Machine-learning estimates for known or invented materials (not first-principles results)

intermetallic Ta5Hf4V in P4/mmm, no. 123 by ML-r²SCAN => plasma frequency 4.18 eV
intermetallic Y4MgZnAl2 in R-3m, no. 166 by ML-r²SCAN => plasma frequency 2.71 eV
intermetallic Ti5RhCo6 in Cmmm, no. 65 by ML-r²SCAN => plasma frequency 3.06 eV
intermetallic Sr3NiAg in C2/m, no. 12 by ML-r²SCAN => plasma frequency 2.46 eV
VTiC (vanadium titanium carbide) in P21212, no. 18 by ML-r²SCAN => plasma frequency 2.73 eV
Ca3PdSn5 in P-62m by ML-r²SCAN => plasma frequency 4.15 eV
CuCo5Se8 (copper cobalt selenide) in F-43m, no. 216 by ML-r²SCAN => plasma frequency 1.75 eV
intermetallic Cu7OsW2 in P21/m, no. 11 by ML-r²SCAN => plasma frequency 4.12 eV